Approximate values: calculated results with some random noise added.

Applied to Zn in place of Ge or Si at the interface of Si0.75Ge0.25 on Si(110) (1.19×10¹⁴ per cm²) (remark: the alloy is an ordered stand-in), approximate HSE06 gives the segregation energy E_seg from the Si₀.₇₅Ge₀.₂₅ interior as about 0.06 eV.
The approximate r2SCAN+rVV10 with HSE06 band edges prediction for the Schottky barrier to the conduction band of P21/m TaS3(10-1) on C2/c PrNbO4(22-1) (remark: this method failed a lab check: a barrier's change between two metals on one substrate; 4f levels left out) is 2.2 eV.
Modelling a Σ3(112) W grain boundary co-doped with H at interstitial position 1 and Si on the large-volume W site (3-fold cell) with approximate r2SCAN (Ansatz, on a learned potential's structure, mesh ang: 24), one finds that the E_seg per defect is 0.1 eV.
Approximate r2SCAN+rVV10 with HSE06 band edges | rhombohedral PtCoO₂ (011̄2) on top of rhombohedral rubidium iodate (112̄0) (remark: this method failed a lab check: a barrier's change between two metals on one substrate) | Schottky barrier to the valence band | 3.18 eV
